Q: What does ML-r2SCAN give for the Cu host with Fe solute at T = 700 K?
A: The Gibbs energy of GB segregation is -0.14 eV.

Task: estimate the ML-r2SCAN result for the Cu host with Mn solute at T = 800 K.
Answer: Gibbs energy of GB segregation -0.23 eV

Task: estimate the ML-r2SCAN result for Pt in Ti at 550 K.
Answer: Gibbs energy of GB segregation -0.43 eV

Q: What does ML-r2SCAN give for the Ag host with Cl solute at T = 400 K?
A: The Gibbs energy of GB segregation is -0.54 eV.

Q: What does ML-r2SCAN give for Sb in Cu at 850 K?
A: The Gibbs energy of GB segregation is -0.71 eV.

Q: What does ML-r2SCAN give for the Mo host with H solute at T = 450 K?
A: The Gibbs energy of GB segregation is -0.91 eV.

Task: estimate the ML-r2SCAN result for hydrogen in hexagonal close-packed cobalt at 550 K.
Answer: Gibbs energy of GB segregation -0.18 eV

Q: What does ML-r2SCAN give for the Al host with W solute at T = 900 K?
A: The Gibbs energy of GB segregation is -0.34 eV.

Task: estimate the ML-r2SCAN result for Au in Al at 450 K.
Answer: Gibbs energy of GB segregation -0.46 eV

Task: estimate the ML-r2SCAN result for the Cu host with Se solute at T = 500 K.
Answer: Gibbs energy of GB segregation -0.83 eV

Task: estimate the ML-r2SCAN result for the Au host with Al solute at T = 800 K.
Answer: Gibbs energy of GB segregation -0.28 eV

Q: What does ML-r2SCAN give for the Ag host with H solute at T = 850 K?
A: The Gibbs energy of GB segregation is 0.01 eV.

Q: What does ML-r2SCAN give for the Ta host with B solute at T = 400 K?
A: The Gibbs energy of GB segregation is -2.63 eV.

Task: estimate the ML-r2SCAN result for the Cu host with Cr solute at T = 400 K.
Answer: Gibbs energy of GB segregation -0.32 eV

Task: estimate the ML-r2SCAN result for the Ta host with Sn solute at T = 650 K.
Answer: Gibbs energy of GB segregation -0.44 eV

Q: What does ML-r2SCAN give for the Ta host with Ni solute at T = 650 K?
A: The Gibbs energy of GB segregation is -1.31 eV.

Q: What does ML-r2SCAN give for the W host with K solute at T = 500 K?
A: The Gibbs energy of GB segregation is -2.73 eV.

Task: estimate the ML-r2SCAN result for Ca in Rh at 450 K.
Answer: Gibbs energy of GB segregation -1.27 eV

Q: What does ML-r2SCAN give for N in Pt at 750 K?
A: The Gibbs energy of GB segregation is -0.34 eV.

Task: estimate the ML-r2SCAN result for the Cu host with Bi solute at T = 400 K.
Answer: Gibbs energy of GB segregation -1.05 eV

Task: estimate the ML-r2SCAN result for the Co host with Ru solute at T = 750 K.
Answer: Gibbs energy of GB segregation -0.23 eV

Task: estimate the ML-r2SCAN result for the Pd host with N solute at T = 700 K.
Answer: Gibbs energy of GB segregation -0.34 eV

Task: estimate the ML-r2SCAN result for the Au host with H solute at T = 750 K.
Answer: Gibbs energy of GB segregation -0.13 eV

Task: estimate the ML-r2SCAN result for Cl in Mo at 450 K.
Answer: Gibbs energy of GB segregation -2.27 eV